Estimated by a model fitted to DFT

Compound	Functional	Remark	Result
Mo(110) (Im-3m)/FeGa3(001) (P4_2/mnm) interface	surrogate r2SCAN+rVV10	this method failed a lab check: work of separation	interface separation energy 3.87 J/m^2
MoN(11-20) (P6_3mc)/NiS(10-11) (R3m) interface	surrogate r2SCAN+rVV10	-	interface separation energy 3.01 J/m^2
CaCrO4(100) (I4_1/amd)/MgGeAs2(100) (I-42d) interface	surrogate r2SCAN+rVV10	-	interface separation energy 0.6 J/m^2
R-3m KNdTe2(10-11) on Fm-3m MgS(100)	surrogate r2SCAN+rVV10	-	interface separation energy 0.24 J/m^2
CsPbCl3(110) (Pm-3m)/SrTa2O6(001) (Pnma) interface	surrogate r2SCAN+rVV10	-	interface separation energy 0.58 J/m^2
Y4C5(100) (Pbam)/RbYS2(0001) (R-3m) interface	surrogate r2SCAN+rVV10	this method failed a lab check: work of separation	interface separation energy 0.19 J/m^2
Ni2Si(001) (Pnma)/BaSnF6(01-12) (R-3) interface	surrogate r2SCAN+rVV10	this method failed a lab check: work of separation	interface separation energy 0.76 J/m^2
LaCuOS(102) (P4/nmm)/KNbO3(010) (Amm2) interface	surrogate r2SCAN+rVV10	-	interface separation energy 1.03 J/m^2
interface between TiAl(101) and HfGeO4(112)	surrogate r2SCAN+rVV10	this method failed a lab check: a work of adhesion's change between two substrates	work of interfacial separation per unit area 2.58 J/m^2
P4/mmm BaNb4O6(100) on Fm-3m Pt(100)	surrogate r2SCAN+rVV10	-	interface separation energy 4.18 J/m^2
CdS(110) (F-43m)/SrCl2(110) (Fm-3m) interface	surrogate r2SCAN+rVV10	-	interface separation energy 0.4 J/m^2
FeRh(100) (Pm-3m)/SmSI(0001) (R-3m) interface	surrogate r2SCAN+rVV10	this method failed a lab check: work of separation	interface separation energy 0.69 J/m^2
Zr2Ni(110) (I4/mcm)/CoGa3(111) (P4_2/mnm) interface	surrogate r2SCAN+rVV10	-	interface separation energy 3.6 J/m^2
P-3m1 CaZn2As2(0001) on Cmcm BaZnOS(011)	surrogate r2SCAN+rVV10	-	interface separation energy 0.84 J/m^2
interface between Ag(001) and LiYF4(101)	surrogate r2SCAN+rVV10	this method failed a lab check: a work of adhesion's change between two substrates	work of interfacial separation per unit area 0.4 J/m^2
InGaO3(10-12) (P6_3/mmc)/MgSb2O6(001) (P4_2/mnm) interface	surrogate r2SCAN+rVV10	-	interface separation energy 1.89 J/m^2
Cr(110) on PdCoO2(01−12) (delafossite structure)	surrogate r2SCAN+rVV10	this method has passed no lab check, and failed one on pairs that react	work of interfacial separation per unit area 3.55 J/m^2
Ti5Te4(110) (I4/m)/LiPb(01-12) (R-3m) interface	surrogate r2SCAN+rVV10	-	interface separation energy 0.58 J/m^2
W(111) (Im-3m)/Ta2C(0001) (P-3m1) interface	surrogate r2SCAN+rVV10	-	interface separation energy 5.05 J/m^2
P3121 BaZnO2(10-10) on P21/c Ag2SiS3(10-1)	surrogate r2SCAN+rVV10	-	interface separation energy 0.72 J/m^2
SrAgP(10-14) (P6_3/mmc)/Te2SO7(010) (Pmn2_1) interface	surrogate r2SCAN+rVV10	-	interface separation energy 1 J/m^2
P42/mnm V8N(100) on I4/mmm SrGa4(112)	surrogate r2SCAN+rVV10	-	interface separation energy 3.24 J/m^2
Fm-3m ThSe(100) on Pm-3m MgAu(100)	surrogate r2SCAN+rVV10	-	interface separation energy 1.64 J/m^2
P63/mmc V2AlC(0001) on I41md NbP(101)	surrogate r2SCAN+rVV10	-	interface separation energy 4.56 J/m^2
Pa-3 MgSe2(100) on I-42d CdSnAs2(101)	surrogate r2SCAN+rVV10	-	interface separation energy 0.43 J/m^2
Ni3Sn4(100) (C2/m)/Ru5Si3(010) (Pbam) interface	surrogate r2SCAN+rVV10	-	interface separation energy 3.65 J/m^2
BaNbO3(100) (Pm-3m)/Zr3Te(100) (I-4) interface	surrogate r2SCAN+rVV10	-	interface separation energy 2.55 J/m^2
interface between Co(0001) and SrF2(111)	surrogate r2SCAN+rVV10	this method failed a lab check: a work of adhesion's change between two substrates	work of interfacial separation per unit area 0.47 J/m^2
Pd4Se(110) (P-42_1c)/Si3Ge(110) (P-4m2) [diamond structure (100)] interface	surrogate r2SCAN+rVV10	this method failed a lab check: work of separation	interface separation energy 3.83 J/m^2
Pd(001) on MoSi-ended Mo3Si(001) (A15 structure)	surrogate r2SCAN+rVV10	this method has passed no lab check, and failed one on pairs that react	work of interfacial separation per unit area 4.39 J/m^2
SrZn2As2(10-11) (P-3m1)/Cs2O(10-14) (R-3m) interface	surrogate r2SCAN+rVV10	-	interface separation energy 0.82 J/m^2
interface between Sb(0001) and AlN(10−10)	surrogate r2SCAN+rVV10	this method failed its lab check	work of interfacial separation per unit area 0.7 J/m^2